* Mg4Ti3O10 (Fm-3m): ML-DFT (r2SCAN) ⟨ħω_LO⟩ 83 meV
* BaCuF₄ (Pnma): ML-DFT (r2SCAN) ⟨ħω_LO⟩ 37 meV